ML-GGA-PBEsol gives Hf2Al2Bi [R-3m, no. 166] a Young's modulus of 102 GPa. ML-r2SCAN+rVV10 gives GaVO3(OH)2 [P-1, no. 2] a Young's modulus of 97 GPa. ML-r²SCAN predicts that Sr2Al3Cu8Pd2 [R3, no. 146] has a Young's modulus of 87 GPa. ML-r2SCAN+U predicts that Li4PbMnO6 [C2, no. 5] has a Young's modulus of 143 GPa.